1. AlNaP2S6(103) surface [C2, no. 5], from the bulk band edges: ML-HSE06 hybrid DFT ionization potential 7.0 eV
2. LuBiO4 [P21/c], (001) surface, from the bulk band edges: ML-r2SCAN meta-GGA ionization potential 6.6 eV